Approximate values: calculated results with some random noise added.

In approximate hybrid DFT (HSE06), the (0/2−) defect level below the bottom of the conduction band associated with a F–Ga defect pair (F_O–Ga_Zr) in monoclinic ZrO2 is 0.0 eV.
Method: approximate DFT (r2SCAN); property: minimum computed energy of the pair at 4.34 Å relative to the pair at its shortest separation (total charge -2); structure: a B–N defect pair (B_Si–N_O) in hafnon (HfSiO4); value: about -0.3 eV.
The approximate hybrid DFT (HSE06) prediction for the (+/−) defect level above the top of the valence band of a F–Mg defect pair (F_O–Mg_Ti) in tetragonal SrTiO3 (remark: sensitive to the host's soft mode; the perfect host can distort, which the reference lacks; the host may rearrange around F_O–Mg_Ti(+1)) is 1.4 eV.
With the approximate hybrid DFT (HSE06) functional, the E_bind (energy cost of separating the pair) for F_O[+] + Vac_Zr[4−] → (F_O-Vac_Zr)[3−] for a F–vacancy defect pair (F_O–Vac_Zr) in ordered Hf0.5Zr0.5O2 (#7, an ordered alloy) (remark: F_O–v_Zr can rearrange into a lower defect; v_Zr can rearrange into a lower defect) works out to about 1.08 eV.
Approximate DFT (r2SCAN) | vacancy-assisted diffusion of substitutional La on Hf sites in monoclinic HfO2 (charge state -5) | upper bound on the migration barrier in the (1 0 0) plane | 3.42 eV
Method: approximate DFT (r2SCAN); property: E_seg (relative to bulk Al0.25Ga0.75As); structure: C in place of As at the interface of Al0.25Ga0.75As on GaAs(001) (1.56×10¹⁴ per cm²); value: -0.09 eV.
The approximate hybrid DFT (HSE06) functional places the VBO (In0.5Al0.5P relative to In0.5Ga0.5P) for the In0.5Al0.5P/In0.5Ga0.5P(001) heterojunction at about -0.21 eV.
Based on approximate DFT (r2SCAN), the metastable (2+/+) defect level above the top of the valence band for a F–Ga defect pair (F_O–Ga_Sn) in α-SnO is estimated at 0.3 eV.
As for an orthorhombic Zr3AlN(010)/orthorhombic Sr2Nb2O7(010) stack (remark: this method failed a lab check: a barrier's change between two metals on one substrate), the ΦBn with approximate r2SCAN+rVV10 with HSE06 band edges comes out at -0.12 eV.
[approximate DFT (r2SCAN)] The maximum saddle-point energy of jumps in which the solute moves for vacancy-assisted diffusion of substitutional Se on Si sites in 4H-SiC (charge state -2) is 4.6 eV.
The entry for a Si–W defect pair (Si_Hf–W_Hf) in monoclinic HfO2 records the approximate DFT (r2SCAN) E_bind (energy cost of separating the pair) for Si_Hf[+] + W_Hf[2+] → (Si_Hf-W_Hf)[3+] as 0.59 eV.
With exchange and correlation described by approximate r2SCAN+rVV10 with HSE06 band edges, the CBO (arsenene relative to SnSb2Te4) for the arsenene/SnSb2Te4 vdW heterojunction is about 0.49 eV.
Approximate DFT (r2SCAN) puts the upper bound on the 3D migration barrier for P hopping between interstitial positions in α-quartz SiO2 (charge state +1) (remark: The lowest form's or the saddle's largest moves, in the smaller cell and then in HSE06, add up to over 0.8 Å, so HSE06's value is less sure) at 1.11 eV.
Note that the approximate hybrid DFT (HSE06) E_seg (relative to bulk Si0.5Ge0.5) for Tl in place of Ge or Si at the interface of Si0.5Ge0.5 on Si(111) (1.95×10¹⁴ per cm²) (remark: the alloy is an ordered stand-in) is about 0.0 eV.
The (+/0) defect level above the top of the valence band that approximate hybrid DFT (HSE06) assigns to a vacancy of Al next to interstitial H in alpha-Al2O3 (R-3c) (remark: the host may rearrange around v_Al–H_i(+1)) is about 0.66 eV.
For hexagonal K3P(0001) covered by orthorhombic Sr2Si(001), the ideal work of separation (W_sep) expected from approximate r2SCAN+rVV10 is 0.41 J/m2.
